# Properties predicted by machine learning (not simulated directly)

With ML-r2SCAN with HSE06 band edges, we obtain for the O self-interstitial (Oᵢ) in triclinic Li₃Mn(IO₃)₆ in P1̄ (remark: further charges may be stable) a transition level ε(0/-) measured from the VBM of 1.76 eV.
Calculations on GeAsSeS glass (atomic ratio Ge:As:Se:S = 23:27:19:31) with ML-r2SCAN meta-GGA (remark: a learned potential made the glass) yield a static dielectric constant ε0 of 9.8.
Calculations on Td-WTe₂/1L antimonene with ML-r2SCAN+rVV10 with HSE06 band edges (remark: this method failed a lab check) yield an n-SBH of 1.32 eV.
Calculations on BiScSe3 in P21/m (temperature: 300) with ML-r2SCAN meta-GGA yield an isotropic average of the lattice thermal conductivity tensor at room temperature without isotopic disorder (phonon Boltzmann equation, r2SCAN meta-GGA) of 1.85 W m⁻¹ K⁻¹.
Calculations on the (312) surface of Nb6NiZn in Pm-3 with ML-r2SCAN meta-GGA yield a work function Φ of 3.86 eV.
Calculations on GeSbTeSe glass (atomic ratio Ge:Sb:Te:Se = 17:24:24:35) with ML-r2SCAN+rVV10 (remark: a learned potential made the glass) yield a formation energy per atom (E_form) of -0.09 eV atom⁻¹.
Calculations on KNaAl2Te4 in P4/mcc with ML-r2SCAN+rVV10 yield a me* of 0.32 m_0.
With ML-r2SCAN+U, we obtain for the (312̄) face of monoclinic K₂Cu₃O₄ in C2/m an IP of 3.67 eV.
Calculations on Cd(101̄0)/1L MoSi₂N₄ with ML-r2SCAN+rVV10 yield an ideal work of separation (unrelaxed) of 0.32 J/m².
Calculations on Te₂₂.₃W₈.₃O₆₉.₄ glass with ML-r2SCAN+rVV10 (remark: a learned potential made the glass) yield a Young modulus of 47.3 GPa.
Calculations on monolayer SnS on Pt3Sn(111) with ML-r2SCAN+rVV10 with HSE06 band edges (remark: this method failed a lab check) yield an n-SBH of 1.07 eV.
Calculations on Al vacancy hopping in orthorhombic SnAl in Cmcm (path: the easiest) with ML-r2SCAN on a learned potential's paths yield a diffusion barrier of 0.53 eV.
Calculations on Mg6Sn6B8As11P9 in P2 (at 300 K) with ML-r2SCAN+rVV10 yield an isotopically pure κph of 13.5 W m⁻¹ K⁻¹.
With ML-HSE06 hybrid DFT, we obtain for Si₂₁.₇La₁₃.₉O₆₄.₃ glass (remark: a learned potential made the glass) a predicted band gap including tail states of 5.80 eV.
With ML-r2SCAN+rVV10, we obtain for La₁₂.₇Zr₁₀.₉Ti₁₀.₂Sr₂.₅O₆₃.₇ glass (remark: a learned potential made the glass) a Young modulus of 99 GPa.
Calculations on a neutral Mg monovacancy (V_Mg) in cubic Sc₄MgCu₃ in Im3̄m (in the magnesium-rich limit) with ML-r2SCAN meta-GGA yield a formation energy E_f of 0.89 eV.